Estimates, from a fitted model

Columns: ML-estimated high-frequency relative permittivity; ML-estimated Young's modulus [GPa]; ML-estimated θ_D [K]; ML-estimated melting point T_m [kelvins]; ML-estimated highest Γ-point phonon frequency [cm⁻¹]
NaLaO2 = 3.58 111 380 2023 450
Ge0.0515Sn0.9785Te (Fm-3m) = 46.5 60 200 1015 48
Mg6Sn3WSe14 = 6.9 48.5 220 1118 320
LuNbS4 = 8.1 69 260 1616 410
Al0.9In0.1N = 4.34 286 820 2378 800
Te0.94Se0.06 = 24.6 40.9 150 661 160
Ce2O5 = 5.7 202 440 2455 570
SnCl4 = 2.90 11.8 130 290 400